Formula & Space group & System & Method & Result \\
\hline
Sr₃Ni₂Ge₄ & C2/m & V_Ge migration, path: the easiest & ML-r²SCAN on a learned potential's paths & barrier height for migration 1.27 eV \\
B13O2N11 & I-4m2 & - & ML-GGA-PBEsol & predicted bandgap 1.66 eV \\